Estimated by a model fitted to DFT

surrogate DFT-HSE06 predicts that Ti on Mg's site next to interstitial vanadium (V, which isn't a vacancy) in MgO (Fm-3m) has a binding energy (positive if they attract) (between neutral defects) of 0.92 eV.
ML-predicted DFT-HSE06 predicts that the niobium-vacancy pair (NbZn–VZn) in InGaZnO4 (P2/m) (long-range-ordered alloy) (remark: shallow levels aren't counted) has a transition level above valence band (+2/+1) of 0.32 eV.